| Crystal | Space group | Theory | Conduction-band density-of-states effective mass [mₑ] |
|---|---|---|---|
| N2H8V2O6F2 | C2/c | ML-r²SCAN+rVV10 | 7.6 |
| HgNa4Te2 | P4/mmm | ML-DFT (r2SCAN) | 1.17 |
| C18H15Br2Sb | P63/mmc | ML-r²SCAN+rVV10 | 2.9 |
| CrYSiAtSe4 | P-4 | ML-r²SCAN+rVV10 | 2.61 |
| ZnBa2Se3 | Pnma | ML-r²SCAN+rVV10 | 0.57 |
| MoRbCsSeS3 | P21/m | ML-r²SCAN+rVV10 | 2.09 |
| C10H16Al2 | P21/c | ML-r²SCAN+rVV10 | 4.5 |
| N17H19RuO2 | R3m | ML-r²SCAN+rVV10 | 15.4 |
| N30H36Gd2O4 | P-1 | ML-r²SCAN+rVV10 | 11.3 |
| Mg3Sr6Ra2BaSe12 | P2/m | ML-r²SCAN+rVV10 | 0.67 |
| RaS | P63mc | ML-DFT (r2SCAN) | 0.49 |
| TiCr2La2PbO9 | Cmmm | ML-r²SCAN+U | 2.37 |
| MoRh9Se25 | C2 | ML-hybrid DFT (HSE06) | 1.27 |
| NbAg3Te2S2 | Cmm2 | ML-r²SCAN+rVV10 | 2.06 |
| In2PbO4 | P4122 | ML-DFT (r2SCAN) | 1.02 |
| BiYGeO5 | Pbca | ML-DFT (r2SCAN) | 0.75 |
| CuRuO5Sn | P-1 | ML-DFT (r2SCAN) | 4.2 |
| BiInPaBr6 | P1 | ML-r²SCAN+rVV10 | 6.5 |
| B19H13NO | P-1 | ML-r²SCAN+rVV10 | 5.9 |
| Ti8Rb7O20 | P21/m | ML-DFT (r2SCAN) | 9.8 |
| CdMnCs2I4Cl2 | P21 | ML-r²SCAN+rVV10 | 0.43 |
| Na2MgFeC6N6 | Fm-3m | ML-DFT (r2SCAN) | 10.3 |
| CsInSeO3Cl2 | P21/c | ML-r²SCAN+rVV10 | 1.39 |
| SrCrO5P | C2/c | ML-r²SCAN+U | 4.0 |